Output of a DFT surrogate for possibly hypothetical materials (not simulated directly).

crystal; space group; case; functional; remark; result
2L-Pb3As2Te6; -; -; ML-r2SCAN+rVV10; this method failed a lab check; work of separation 0.349 J/m²
hexagonal Ba3CaF8; P6322, hexagonal; -; ML-DFT-r2SCAN; -; shear modulus 25.2 GPa
monoclinic NbAu6Zn; C2/m, monoclinic; -; ML-DFT-r2SCAN; -; plasma frequency 3.92 eV
β-(In0.125Ga0.875)2O3/β-(In0.25Ga0.75)2O3 interface grown on β-Al0.5In0.25Ga1.25O3(010); -; -; an ML model of a dielectric-dependent hybrid+SOC; this method failed a lab check; electron barrier from the first layer into the second -0.25 eV
rhombohedral CoReCN; R3c, rhombohedral; -; ML-DFT-r2SCAN; -; bulk modulus 307 GPa
GeSn (Sn fraction 0.125)/HgZnS (Hg fraction 0.375) interface grown on GaAs(110); -; -; ML-HSE06+SOC; this method failed a lab check; hole barrier from the first layer into the second 1.82 eV
Fm-3m PbF2(111) on P-3m1 Tm2O2S(0001), fit 2; -; -; ML-r2SCAN+rVV10 with HSE06 band edges; 4f levels left out; valence offset (film less substrate) -1.91 eV
monoclinic AgAuGa2Te2Se2; C2, monoclinic; -; ML-r2SCAN+rVV10; -; estimated band gap 0.41 eV
InP/Al0.5Ga0.5As0.25Sb0.75 interface grown on InAs(001); -; -; ML-HSE06+SOC; this method failed a lab check; electron barrier from the first layer into the second 0.71 eV
ScIn3B4; Pm; neutral B vacancy, B-rich; ML-DFT-r2SCAN; -; formation energy 1.07 eV
In–As–S glass (15 at.% In, 29 at.% As and 56 at.% S); -; -; ML-r2SCAN+rVV10; a learned potential made the glass; density 3.73 g/cm³
hexagonal Zn3AcAlN4; P63mc, hexagonal; -; ML-DFT-r2SCAN; -; formation energy -0.63 eV per atom